Machine-learning estimates, not calculations

When a hexagonal Mg (10-10)/monoclinic ScNbO4 (010) stack is calculated with surrogate r2SCAN+rVV10 (remark: this method failed a lab check: work of separation), the work of separation is 1.05 J m-2.
When a bcc Nb (110)/perovskite NdScO3 (100) stack is calculated with surrogate r2SCAN+rVV10 (remark: this method failed a lab check: work of separation), the work of separation is 2.22 J m-2.
When a rhombohedral RbHoSe2 (11-20)/InSe (0001) (P6_3/mmc) stack is calculated with surrogate r2SCAN+rVV10, the work of separation is 0.27 J m-2.
When a monoclinic TaAs2 (20-1)/rock-salt CdO (100) stack is calculated with surrogate r2SCAN+rVV10 (remark: this method failed a lab check: work of separation), the work of separation is 0.99 J m-2.
We ran surrogate r2SCAN+rVV10 on I4/mmm In(001) on P41212 SiO2(100) (remark: this method failed a lab check: work of separation) and found that its work of separation is 1.63 J m-2.
When a rhombohedral LiPb (11-20)/cubic BaMoO3 (100) stack is calculated with surrogate r2SCAN+rVV10, the work of separation is 1.29 J m-2.
We ran surrogate r2SCAN+rVV10 on R-3c LaCuO3(01-12) on Fm-3m ZrB12(100) and found that its work of separation is 5.19 J m-2.
We ran surrogate r2SCAN+rVV10 on a cubic ScPt (110)/cubic BaS (100) stack (remark: this method failed a lab check: work of separation) and found that its work of separation is 0.81 J m-2.